* NbFeBa4O8 [P2_1/c]: ML-hybrid DFT (HSE06) electronic permittivity 4.08
* Mg4TeSe2S [Cm]: ML-r²SCAN and r²SCAN+rVV10 electronic permittivity 4.39
* TiNi3 [P63/mmc]: ML-DFT (r2SCAN) resistivity at 300 K 21.1 μΩ cm
* Fe2Ag [P2_1/c]: ML-r²SCAN+rVV10 predicted band gap 0.00 eV